A fitted model's guesses for real and hypothetical materials (not calculations)

Calculations on the MgCu2-type YPt2(110)/hexagonal BeO(0001)A interface with ML-r2SCAN+rVV10 with HSE06 band edges (remark: this method failed a lab check) yield a Schottky barrier height for electrons of 4.86 eV.

Calculations on the hexagonal Ru(10-10)/tetragonal Pr2O2Te(103) interface with ML-r2SCAN+rVV10 with HSE06 band edges (remark: this method failed a lab check; 4f levels left out) yield a Schottky barrier height for electrons of 1.10 eV.

Calculations on the face-centered cubic Pt(100)/γ-Sr2GeSe4(100) interface with ML-r2SCAN+rVV10 with HSE06 band edges (remark: this method failed a lab check) yield a Schottky barrier height for electrons of 0.79 eV.

Calculations on P63/mmc Ti2AlN(0001) on Ia-3 Lu2O3(100) with ML-r2SCAN+rVV10 with HSE06 band edges (remark: this method failed a lab check) yield a Schottky barrier height for electrons of 1.54 eV.

With ML-r2SCAN+rVV10 with HSE06 band edges, we obtain for the tetragonal WSi2(001)/tetragonal La2O2Te(103) interface (remark: this method failed a lab check) a Schottky barrier height for electrons of 1.30 eV.

Calculations on the full-Heusler Co2FeAl(111)/monoclinic Cu2GeS3(010) interface with ML-r2SCAN+rVV10 with HSE06 band edges (remark: this method failed a lab check) yield a Schottky barrier height for electrons of 0.40 eV.

Calculations on the cubic LaS(100)/orthorhombic Ba2PdF6(100) interface with ML-r2SCAN+rVV10 with HSE06 band edges (remark: this method failed a lab check) yield a Schottky barrier height for electrons of 0.94 eV.

Calculations on the trigonal Ti2O(01-11)/orthorhombic SnS(100) interface with ML-r2SCAN+rVV10 with HSE06 band edges (remark: this method failed a lab check) yield a Schottky barrier height for electrons of 0.18 eV.

With ML-r2SCAN+rVV10 with HSE06 band edges, we obtain for the tetragonal Zr5Te4(100)/cubic NaCl(100) interface (remark: this method failed a lab check) a Schottky barrier height for electrons of 1.97 eV.

Calculations on the AlB2-type ThNi2(0001)/cubic LiBr(100) interface with ML-r2SCAN+rVV10 with HSE06 band edges (remark: this method failed a lab check) yield a Schottky barrier height for electrons of 3.05 eV.

With ML-r2SCAN+rVV10 with HSE06 band edges, we obtain for Fm-3m NdSe(100) on C2/c SrSiO3(11-1) (remark: this method failed a lab check; 4f levels left out) a Schottky barrier height for electrons of 0.87 eV.

With ML-r2SCAN+rVV10 with HSE06 band edges, we obtain for the bct In(101)/orthorhombic Sr2Ta2O7(010) interface (remark: this method failed a lab check) a Schottky barrier height for electrons of 0.27 eV.

Calculations on the ζ-Fe2N-type W2C(010)/trigonal SrZn2As2(0001) interface with ML-r2SCAN+rVV10 with HSE06 band edges (remark: this method failed a lab check) yield a Schottky barrier height for electrons of 0.44 eV.

Calculations on I4/mmm ZrAl3(001) on I4mm BaSrTi2O6(110) [perovskite (100)] with ML-r2SCAN+rVV10 with HSE06 band edges (remark: this method failed a lab check) yield a Schottky barrier height for electrons of 0.18 eV.

Calculations on the hexagonal Zn(0001)/rhombohedral Ga2O3(01-12) interface with ML-r2SCAN+rVV10 with HSE06 band edges (remark: this method failed a lab check) yield a Schottky barrier height for electrons of 0.76 eV.

With ML-r2SCAN+rVV10 with HSE06 band edges, we obtain for Fm-3m ScSe(100) on I-42m Zr3GeO8(101) (remark: this method failed a lab check) a Schottky barrier height for electrons of 0.89 eV.